# Output of a DFT surrogate for materials that may not exist

| crystal | symmetry | method | result |
|---|---|---|---|
| BaSi6N8 | Imm2 | ML-HSE06, on the structure from r²SCAN | electronic contribution to the relative permittivity at the HSE06 level 4.28 |
| TaTi5Cr4S14 | C2/m, monoclinic | ML-r²SCAN+rVV10 | modulus of elasticity in shear 55 GPa |